Estimates, from a fitted model

For each compound: ML-estimated modulus of rigidity [GPa]; ML-estimated thermal conductivity κ [W/mK]; ML-estimated average atomic volume [Å³ per atom]; ML-estimated Debye temperature [K]; ML-estimated Young's modulus [GPa]
Al(FeSi)2 | 107 7.3 12.4 650 265
titanium praseodymium oxide Ti0.81Pr0.19O1.971 | 74 2.2 11.5 560 196
TbGeDy | 44.9 5.0 25 260 111
Ti6SnSiC4 | 125 30 12.6 680 299
AlOF | 108 25 9.6 830 265
CaHf3Ge4O15 | 53 3.3 12.2 430 145
hafnium oxide Hf3O2 | 110 9 13.9 370 273
Mn4Si2BiBr11 | 8.8 0.75 29 140 22.5
intermetallic FeNi8 | 86 110 11.0 460 224
intermetallic YbV | 23.7 10 23 180 59
terbium aluminum carbide Tb3AlC | 59 2.8 23 330 142
intermetallic Co6Ni | 80 120 11.1 450 212
lithium telluride Li7Te3 | 18.6 4.5 22 280 42.8
Cs3BAs2 | 5.8 0.9 39 110 15.3
K2MoCrI2O12 | 15.0 1.0 15.7 250 38.8
rubidium strontium fluoride RbSrF3 | 21.8 2.4 20 290 55
Cr0.971Co0.029 | 113 23 12.0 610 276
silver cadmium fluoride AgCdF3 | 20.6 1.7 14.2 250 54
O6H7BrN | 6.8 1.0 10.1 260 17.5
intermetallic YGaCu4 (space group F-43m, cubic) | 53 2.4 14.7 340 143
KCa4Ba3Cu3As7O28 | 31.6 2.4 14.5 360 83
neodymium ruthenium carbide NdRuC2 | 76 12 13.8 400 190
neodymium calcium iron oxide Nd2CaFe2O7 | 75 3.8 12.3 470 190
Te5Si3 | 9.3 3.2 33 140 23.9